{"formula": "BaSb3Al2", "sg": "P6/mmm, hexagonal", "xc": "ML-DFT-r2SCAN", "formation energy [eV atom⁻¹]": -0.4}
{"formula": "amorphous Si7Zn4Ba3Te86", "xc": "ML-r2SCAN+rVV10", "remark": "a learned potential made the glass", "ΔE_f [eV atom⁻¹]": 0.0}
{"formula": "ZnGa2O4", "sg": "Fd-3m, cubic", "case": "K incorporated on the Ga sublattice (K_{Ga})", "xc": "ML-r2SCAN with HSE06 band edges", "remark": "further charges may be stable", "trap level E_t − E_v (0/-) [eV]": 1.7}
{"formula": "a-SiO2/a-HfO2 interface with Be–B oxide interlayer (cation ratio 75:25)", "xc": "ML-DFT-r2SCAN", "remark": "a learned potential made the glass; this method failed a lab check; the HfO2 is largely crystalline", "threshold voltage shift [V]": 0.08}
{"formula": "Lu4NbCu3", "sg": "P4/mmm", "case": "neutral Cu vacancy, Cu-rich", "xc": "ML-DFT-r2SCAN", "ΔE_f [eV]": 1.0}
{"formula": "Al4Zn2In3Ag7Te16", "sg": "P1", "case": "Cr on Zn's site", "xc": "ML-DFT-HSE06", "remark": "further charges may be stable", "trap level E_t − E_v (+/0) [eV]": 0.0}
{"formula": "(01-18) Sc4NiCu2Al surface", "sg": "R-3m, rhombohedral", "xc": "ML-DFT-r2SCAN", "E_surf [J/m2]": 1.4}
{"formula": "Hf3GeSc2", "sg": "P-3m1, trigonal", "xc": "ML-DFT-r2SCAN", "plasma energy [eV]": 2.8}
{"formula": "PbSnO3/BaSn0.5Ge0.5O3 heterostructure on PbSn0.75Ti0.25O3(001)", "xc": "an ML model of a dielectric-dependent hybrid + SOC", "remark": "this method failed a lab check", "conduction-band edge of BaSn0.5Ge0.5O3 above that of PbSnO3 [eV]": -2.0}
{"formula": "Mg3Hf gate on amorphous HfSiO4", "xc": "ML-DFT-r2SCAN", "remark": "a learned potential made the glass; this method failed a lab check", "effective work function [eV]": 3.7}
{"formula": "InAs0.0625P0.9375/In0.0625Al0.4375Ga0.5Sb heterostructure on InP(110)", "xc": "ML-HSE06 + SOC", "remark": "this method failed a lab check", "conduction-band edge of In0.0625Al0.4375Ga0.5Sb above that of InAs0.0625P0.9375 [eV]": 0.5}
{"formula": "Cu (111)/LiF (110) interface", "xc": "ML-r2SCAN+rVV10", "remark": "this method failed a lab check", "work of separation [J/m2]": 0.5}
{"formula": "AgInSe2", "sg": "I-42d, tetragonal", "case": "antisite In on the Se sublattice (In_{Se}), growth conditions giving the lowest defect formation energy", "xc": "ML-r2SCAN+rVV10 with HSE06 band edges", "remark": "further charges may be stable", "ΔH_f (E_F = E_VBM + E_g/2) [eV]": 2.4}
{"formula": "AlAu gate on amorphous Al2O3, with 7 interfacial O atoms per nm²", "xc": "ML-DFT-r2SCAN", "remark": "a learned potential made the glass; this method failed a lab check", "effective work function [eV]": 4.5}
{"formula": "cubic Ca (111) contact to tetragonal LaCuOSe (102)", "xc": "ML-r2SCAN+rVV10 with HSE06 band edges", "remark": "this method failed a lab check", "φ_Bn [eV]": 0.8}
{"formula": "(40-1) La2YSc3Ga18 surface", "sg": "C2, monoclinic", "xc": "ML-DFT-r2SCAN", "E_surf [J/m2]": 0.9}
{"formula": "Mg8Be3Cd9Se20", "sg": "Cmc2_1, orthorhombic", "xc": "ML-DFT-r2SCAN", "formation energy [eV atom⁻¹]": -1.1}
{"formula": "Al0.5625Ga0.4375As/In0.125Ga0.875P heterostructure on GaAs(110)", "xc": "ML-HSE06 + SOC", "remark": "this method failed a lab check", "valence-band edge of Al0.5625Ga0.4375As above that of In0.125Ga0.875P [eV]": 0.0}
{"formula": "(110) Bi2Zr2S7 surface", "sg": "Fd-3m, cubic", "xc": "ML-RPBE", "H adsorption energy (RPBE) [eV]": 0.0}
{"formula": "Ir (111)/TeO2 (100) interface", "xc": "ML-r2SCAN+rVV10 with HSE06 band edges", "φ_Bn [eV]": 2.2}
{"formula": "Ca3SnO4", "sg": "P4/mmm, tetragonal", "case": "for T = 300 K", "xc": "ML-r2SCAN+rVV10", "lattice contribution to thermal conductivity in the isotopically pure limit [W/(m K)]": 6}
{"formula": "TiZn7HgSeO20", "sg": "R-3, rhombohedral", "xc": "ML-r2SCANh", "formation energy [eV atom⁻¹]": -1.0}
{"formula": "amorphous Se0.63Sb0.28S0.09", "xc": "ML-r2SCAN+rVV10", "remark": "a learned potential made the glass", "ΔE_f [eV atom⁻¹]": -0.1}
{"formula": "MgTe/Cd0.25Mg0.75Te heterostructure on In0.75Al0.25Sb(110)", "xc": "ML-HSE06 + SOC", "remark": "this method failed a lab check", "conduction-band edge of Cd0.25Mg0.75Te above that of MgTe [eV]": -0.3}